Estimated by a model fitted to DFT

formula; functional; remark; work of separation per unit area [J/m^2]
Mo3Ge(110) grown on InP(110); ML-estimated r2SCAN+rVV10; this method failed a lab check: work of separation; 3.29
ThRh3(100) grown on ZnIn2Te4(100); ML-estimated r2SCAN+rVV10; this method failed a lab check: work of separation; 2.61
Fdd2 PtF4(010) on Fm-3m Li2O(111); ML-estimated r2SCAN+rVV10; -; 1.21
LaN(100) grown on Sr3P2O8(01-12); ML-estimated r2SCAN+rVV10; -; 0.8